Task: estimate the ML-r2SCAN+rVV10 result for a film of tetragonal CdZnTe2(100) [zincblende (110)] on cubic FeSi(110) (remark: this method failed a lab check).
Answer: work of separation (WoS) 1.5 J/m^2

Task: estimate the ML-HSE06 + spin-orbit coupling result for Si0.0625Ge0.9375/Si0.90625Sn0.09375 on Si0.75Ge0.25(001) (remark: this method failed a lab check).
Answer: valence band offset E_v(first layer) − E_v(second layer) 0.6 eV

Task: estimate the ML-DFT-HSE06 result for As1 Ca1 Cd1 H1 O5 in Pnnm.
Answer: ε_s 9

Task: estimate the ML-DFT-r2SCAN result for As1 Co2 Rh1 in Cmcm.
Answer: plasma frequency 3.4 eV

Q: What does ML-DFT-r2SCAN give for In2NiTe2Rh4Au in Cm?
A: The bulk modulus B_0 is 128 GPa.

Q: What does ML-DFT-r2SCAN give for Ge1 O6 Sn1 Zn4 in Pm?
A: The estimated VBM–CBM gap is 1.4 eV.

Q: What does ML-DFT-r2SCAN give for HoPS4 in I41/acd (remark: without LO-TO splitting)?
A: The maximum zone-center phonon frequency (no LO-TO splitting) is 604 1/cm.

Task: estimate the ML-DFT-r2SCAN result for the Er/β-Ga2O3(100) interface.
Answer: interface energy -6.9 J/m^2

Q: What does ML-r2SCAN+D3 give for amorphous Si27Sb7Te9Se57 (remark: a learned potential made the glass)?
A: The energy of formation (E_form) is -0.3 eV/atom.

Q: What does ML-r2SCAN+rVV10 give for Br1 Cl2 Th1 in Cmcm?
A: The conduction-band effective mass is 2.7 m0.

Task: estimate the ML-DFT-r2SCAN result for the (301) face of Ag4 Mg2 Si1 in I4/mmm.
Answer: vacuum work function 4.2 eV

Q: What does ML-DFT-r2SCAN give for Ca1 Cs1 F1 H2 in Pbca?
A: The m_h is 2.5 m0.